Estimates from a network trained on simulations for real and hypothetical materials (not simulated directly).

Calculations on the cubic RuSi(100)/orthorhombic Cu2CdGeS4(110) interface with ML-r2SCAN+rVV10 (remark: this method failed a lab check) yield a W_sep of 1.35 J m-2. With ML-r2SCAN+rVV10, we obtain for I4/mmm Pt2Si(100) on Fdd2 Au2O3(010) (remark: this method failed a lab check) a W_sep of 3.26 J m-2.